Estimates for ideal, clean interfaces

Ga(010)/O-terminated PdCoO2(0001); ML-estimated r2SCAN+rVV10 (remark: this method has passed no lab check, and failed one on pairs that react); work of separation 3.21 J/m²
rhombohedral Ba3As2O8(0001)/rhombohedral AlF3(0001); ML-estimated r2SCAN+rVV10; work of separation 0.32 J/m²